junction between SrZrO3 and KNbO3, (001) orientation, at the in-plane lattice constant of PbHf0.5Ge0.5O3 by an ML model of a dielectric-dependent hybrid+SOC (remark: this method failed a lab check) => CBO (second layer relative to the first layer) -2.56 eV